Machine-learning estimates, not calculations

[estimated r2SCAN] HfO2, interstitial N atoms in charge state -3, monoclinic: energy barrier for diffusion (excluding formation) = 2.07 eV
[ML-r2SCAN] rhombohedral LiTaO3, interstitially diffusing Br, q = -1: kinetic barrier to long-range diffusion = 1.13 eV
[estimated HSE06] zinc-blende CdTe, vacancy-mediated O_Te (V_Te partner), q = +1: migration barrier = 1.58 eV
[estimated r2SCAN] fluorite CaF2, Br on F moving with a neighbouring V_F with charge -1: migration barrier = 2.81 eV